Within ML-r2SCAN meta-GGA, the (1 1 1) triclinic Hf2Cu2NiSnO9 surface (P-1, triclinic) is found to have a surface energy σ of 1.23 J/m2.
the (1 1 2) tetragonal CaNdInO4 surface (I4mm, tetragonal) was studied in ML-r2SCAN meta-GGA, where its surface energy σ equals 1.07 J/m2.
The (110) surface of NaSbTe2 (Fd-3m) was studied in ML-r2SCAN meta-GGA, where its surface energy σ equals 0.26 J/m2.
the (0 2 1) orthorhombic CsCuTiSeS2 surface (Cmc2_1, orthorhombic) was studied in ML-r2SCAN+rVV10, where its surface energy σ equals 0.40 J/m2.
Within ML-r2SCAN+rVV10, the (010) surface of C11H15BF2 (P-1) is found to have a surface energy σ of 0.08 J/m2.
Within ML-r2SCAN meta-GGA, the (10-14) surface of Ga4AuC2Bi (R-3m) is found to have a surface energy σ of 0.56 J/m2.
Within ML-r2SCAN meta-GGA, the (11-20) rhombohedral PN5S3F2 surface (R3m, rhombohedral) is found to have a surface energy σ of 0.07 J/m2.
The (001) surface of SrCa2YRh (P4/mmm) was studied in ML-r2SCAN meta-GGA, where its surface energy σ equals 0.59 J/m2.
the (1 1 2) orthorhombic Zr2Co3Pt3 surface (Pmmm, orthorhombic) was studied in ML-r2SCAN meta-GGA, where its surface energy σ equals 2.10 J/m2.
Within ML-r2SCAN meta-GGA, the (10-10) hexagonal Ca2Mn3Ga4Sn3Pt2 surface (P-6m2, hexagonal) is found to have a surface energy σ of 0.94 J/m2.
The (001) surface of TaCoPd2 (Pmmn) was studied in ML-r2SCAN meta-GGA, where its surface energy σ equals 1.95 J/m2.
Within ML-r2SCAN meta-GGA, the (1 0 1) tetragonal SrRu2As2 surface (I4/mmm, tetragonal) is found to have a surface energy σ of 1.41 J/m2.
the (1 1 0) orthorhombic POBr3 surface (Pnma, orthorhombic) was studied in ML-r2SCAN+rVV10, where its surface energy σ equals 0.13 J/m2.
the (1 1 3) tetragonal CaAl2O surface (P-4m2, tetragonal) was studied in ML-r2SCAN meta-GGA, where its surface energy σ equals 0.75 J/m2.
Within ML-r2SCAN+rVV10, the (1 1 0) orthorhombic CsBa2Cl5 surface (Cmmm, orthorhombic) is found to have a surface energy σ of 0.29 J/m2.
the (0 2 1) orthorhombic Ti3Au4Mg2 surface (Amm2, orthorhombic) was studied in ML-r2SCAN meta-GGA, where its surface energy σ equals 1.44 J/m2.
The (100) surface of KNbI3Br2Cl (Cc) was studied in ML-r2SCAN+rVV10, where its surface energy σ equals 0.15 J/m2.
Within ML-r2SCAN+rVV10, the (1 -1 0) triclinic LiPbAs3O9 surface (P-1, triclinic) is found to have a surface energy σ of 0.52 J/m2.
Within ML-r2SCAN+U, the (11-20) surface of MoO3 (P6) is found to have a surface energy σ of 0.53 J/m2.
the (1 0 0) monoclinic MgNi2W2O10 surface (Pm, monoclinic) was studied in ML-r2SCAN+U, where its surface energy σ equals 0.74 J/m2.
Within ML-r2SCAN meta-GGA, the (110) surface of Ta2Nb9In2Mo8 (Fm-3m) is found to have a surface energy σ of 2.41 J/m2.
Within ML-r2SCAN meta-GGA, the (10-11) rhombohedral CaNdNi6 surface (R-3m, rhombohedral) is found to have a surface energy σ of 1.56 J/m2.
Within ML-r2SCAN+rVV10, the (2 0 -1) monoclinic MgC4OTiF7Cl surface (C2/m, monoclinic) is found to have a surface energy σ of 0.16 J/m2.
Within ML-r2SCAN meta-GGA, the (1 1 0) tetragonal Fr7Sr(O2)8 surface (I-42m, tetragonal) is found to have a surface energy σ of 0.20 J/m2.
Within ML-r2SCAN meta-GGA, the (1 3 0) orthorhombic Ra2InGaO5 surface (Imma, orthorhombic) is found to have a surface energy σ of 1.08 J/m2.
the (0 0 1) triclinic Ca13Rh2 surface (P-1, triclinic) was studied in ML-r2SCAN+rVV10, where its surface energy σ equals 0.52 J/m2.
the (0 0 1) monoclinic RbHfVCl4O3 surface (Cm, monoclinic) was studied in ML-r2SCAN+rVV10, where its surface energy σ equals 0.18 J/m2.
the (1 3 1) triclinic Zn2Br3F13 surface (P-1, triclinic) was studied in ML-r2SCAN meta-GGA, where its surface energy σ equals 0.18 J/m2.
the (0001) trigonal Zn6PtRu2O12Cl2 surface (P-3m1, trigonal) was studied in ML-r2SCAN meta-GGA, where its surface energy σ equals 0.07 J/m2.
Within ML-r2SCAN meta-GGA, the (1 1 0) orthorhombic Sc2Ni surface (Pnma, orthorhombic) is found to have a surface energy σ of 1.45 J/m2.
the (0 1 0) orthorhombic NaPd3Zn5 surface (Aem2, orthorhombic) was studied in ML-r2SCAN meta-GGA, where its surface energy σ equals 0.95 J/m2.
Within ML-GGA-PBEsol, the (10-11) trigonal Ti2Ta3C4Bi2 surface (P-3m1, trigonal) is found to have a surface energy σ of 1.32 J/m2.